# Machine-learning estimates for materials that may not exist (not simulated directly)

ML-r2SCAN run on tetragonal Co₂Ti₄Se₂O (P4̄m2, No. 115) finished: mean linear thermal expansion at 300 K = 9.7 ppm/K